Surrogate-model predictions

Q: What does ML-estimated r²SCAN+rVV10 give for the MnIr (110)/BaNbO$_{3}$ (110) interface?
A: The work of separation is 1.8 J/m².